# Neural-network predictions for known or invented materials (not calculations)

With ML-r2SCAN, we obtain for a neutral Se vacancy in FeGa2Se4 in I-4 (Se-rich) a formation energy E_f of 2.9 eV.
Calculations on V2Ga5/BeTe (001) with ML-r2SCAN yield an interfacial energy σ of 1.1 J m-2.
Calculations on BiAlO3/BiSc0.75Al0.25O3, strained to SrTiO3 (001) with an ML model of a dielectric-dependent hybrid with spin–orbit coupling (remark: this method failed a lab check) yield a VBO (first layer relative to the second layer) of -0.3 eV.
With ML-r2SCAN+rVV10, we obtain for silicon tungsten boron oxide glass (W/(Si+W+B) = 0.16, B/(Si+W+B) = 0.05) (remark: a learned potential made the glass) a formation energy relative to the pure elements of -2.8 eV atom⁻¹.